Properties predicted by machine learning (not first-principles results):

With ML-PBE0, we obtain for La₃YO₆ [R-3] (remark: without LO-TO splitting) a maximum zone-center phonon frequency (no LO-TO splitting) of 565 cm-1.
With ML-DFT (r2SCAN), we obtain for Y11Ga20CrO48 [C2] a G-modulus of 72 GPa.
With ML-DFT (r2SCAN), we obtain for Er₂Ag₃Ge [P6₃/mmc] a ħω_p of 3.0 eV.
With ML-r2SCAN+rVV10 with HSE06 band edges, we obtain for Al on Cd's site in Cd2ZnSe2S [Cmc21] (remark: further charges may be stable) a charge-state transition level (0/-1) referenced to the VBM of 2.4 eV.
Calculations on LiAgZnSiO₄ [Pc] with ML-DFT (r2SCAN) yield an ε(0) of 8.
Calculations on YCuSiTe₃ [P2₁/m] with ML-r2SCAN+rVV10 yield an effective mass (holes) of 0.5 m0.
Calculations on a neutral copper-site vacancy in Cu₂CdGeTeO₃ [Cm] (Cu-rich) with ML-r2SCAN+rVV10 yield a defect formation enthalpy ΔH_f of 0.0 eV.
With ML-r2SCAN+U, we obtain for a neutral oxygen-site vacancy in Cu₃Sc₂IrO₆ [C2/m] (O-rich) a defect formation enthalpy ΔH_f of 4.4 eV.
With ML-hybrid DFT (HSE06), we obtain for a native germanium interstitial in β-NaFeO2-type cadmium germanium nitride (remark: further charges may be stable) a charge-state transition level (0/-1) referenced to the VBM of 2.5 eV.
With ML-r2SCAN+rVV10, we obtain for Mo(110) on VSi2(11−21) (C40 structure) (remark: this method failed a lab check) a W_sep of 4.6 J/m².
Calculations on Bi₄B₂S₉ [P1] with ML-DFT (r2SCAN) yield an optical permittivity ε_opt of 9.
Calculations on Cu₂Ta₄O₁₁ [P1] with ML-DFT-PBEsol yield a G-modulus of 63 GPa.